Estimates, from a fitted model

# ML-estimated lattice parameter [nm]; ML-estimated melting point T_m [K]; ML-estimated bulk modulus B [GPa]
CuSO3 (P63mc) is 0.632 696 42
Nb0.9Pb0.1 (No. 229) is 0.863 2102 160
Tl2Co2SF6 (No. 227) is 0.936 901 47
YbBaO3 (P63cm) is 0.6292 2261 110
Gd3AlCoS7 (No. 173) is 0.966 1653 68
CsInPHO5 (No. 96) is 0.900 1191 44
CdSi0.99Sn0.01As2 (No. 122) is 0.5862 1100 74
Cs3P2I9 (No. 194) is 0.905 781 11
Rb3WClO4 (No. 129) is 0.782 1098 25
La0.89Fe0.8Os3.2Sb12.02 (Im-3) is 0.970 1390 100
Sr5P3H (P63/mcm) is 0.842 1560 44
YbZr6Bi2 (No. 189) is 0.838 1861 90
LuSbCu4 (No. 216) is 0.6150 1348 110
BaEuTi2Te6 (Pm-3m) is 0.744 1334 36
Pd0.949Ru0.051 (No. 225) is 0.4767 1680 190
Ho3Co29Si4B10 (No. 129) is 1.147 1677 210